{"compound": "F3GdHf", "space_group": "#62", "system": "(100) surface plane", "method": "ML-r²SCAN", "ionization energy [eV]": 3.4}
{"compound": "TiAl-terminated antiperovskite-structured Ti3AlC(001) with an Ir(111) overlayer", "method": "ML-r2SCAN+rVV10", "remark": "this method failed a lab check", "work of separation [J/m²]": 4.9}
{"compound": "hexagonal YCu5(10-10)/low-BaSi2O5(100) interface", "method": "ML-r2SCAN+rVV10 with HSE06 band edges", "remark": "this method failed a lab check", "electron barrier [eV]": 1.1}
{"compound": "V2C/Ga2AsSb(110) stack", "method": "ML-r2SCAN with HSE06 band edges", "remark": "this method failed a lab check", "electron barrier [eV]": 0.0}
{"compound": "CsO6TaY2", "space_group": "#31", "system": "W incorporated on the Ta sublattice", "method": "ML-HSE06", "remark": "further charges may be stable", "transition level above valence band (0/-1) [eV]": 4.5}
{"compound": "titanium", "space_group": "#194", "system": "dilute-limit Ag incorporation", "method": "ML-r²SCAN", "heat of solution from its element [eV]": 0.4}
{"compound": "CuAl3P2Se2", "space_group": "P-4m2", "method": "ML-HSE06", "estimated band gap [eV]": 1.9}
{"compound": "Au40In7Zn", "space_group": "#71", "method": "ML-r²SCAN", "plasma frequency [eV]": 6.0}
{"compound": "Ag2CoGeO4", "space_group": "#7", "method": "ML-r2SCAN+U", "hole mass [m_e]": 7}
{"compound": "Bi2Cs2Hf", "space_group": "#72", "system": "Fe incorporated on the Bi sublattice", "method": "ML-r2SCAN+rVV10 with HSE06 band edges", "remark": "further charges may be stable", "transition level above valence band (0/-1) [eV]": 0.6}
{"compound": "indium phosphide", "space_group": "#216", "system": "Zr incorporated on the In sublattice", "method": "ML-r2SCAN+rVV10 with HSE06 band edges", "remark": "further charges may be stable", "transition level above valence band (+1/0) [eV]": 1.3}
{"compound": "tetragonal MgF2(100) on a tetragonal InGaAs2(112) [zincblende (110)] substrate", "method": "ML-r2SCAN+rVV10 with HSE06 band edges", "valence offset (film less substrate) [eV]": -6.5}
{"compound": "O7Ra2Ta2", "space_group": "#227", "method": "ML-r²SCAN", "shear modulus [GPa]": 90}
{"compound": "C4H8F2O6Pb2S2", "space_group": "C2/c", "system": "(111) surface, from the bulk band edges", "method": "ML-r2SCAN+rVV10", "ionization energy [eV]": 6.8}
{"compound": "B2Hf3", "space_group": "#127", "system": "(211) surface plane", "method": "ML-r²SCAN", "surface energy [J/m2]": 2.4}
{"compound": "Ca3O9Tl4", "space_group": "#8", "method": "ML-r²SCAN", "static permittivity": 23}